A machine-learned model estimated all of the following values to approximate the stated functional; they are not calculations or measurements. Some random noise has been added.

The ML-estimated HSE06 result for the association energy (neutral pair from neutral constituents, energy released on pairing) of Cr on Al's site next to Ga on La's site in rhombohedral LaAlO3 (R-3c) is 0.5 eV.
Within ML-estimated HSE06, the pair binding energy (neutral defects, positive means attraction) for a defect pair of Li in an interstitial position and Mo in an interstitial position (Liᵢ–Moᵢ) in gallium nitride GaN comes to about 0.98 eV.
Next is the (Ca_Hf + Pd_i) complex in m-hafnium(IV) oxide, where ML-estimated HSE06 puts the association energy (neutral pair from neutral constituents, positive = bound) at 5.3 eV.
Within ML-estimated HSE06, the binding energy of the complex (neutral pair from neutral constituents, positive = bound) for F on O's site next to Ti on Cu's site in Cu2O (Pn-3m) comes to 2.0 eV.
If ML-estimated HSE06 is used for O on C's site next to interstitial Zn in 3C-SiC (F-43m), the resulting binding energy (positive if they attract) (between neutral defects) is 1.6 eV.
For Ru on Y's site next to interstitial Mo in cubic Y2O3 (Ia-3), the ML-estimated HSE06 pairing energy (neutral pair from neutral constituents, positive = bound) is about 3.63 eV.
Within ML-estimated HSE06, the binding energy (positive if they attract) (between neutral defects) for the Cl_As–F_As complex in GaAs comes to 1.15 eV.
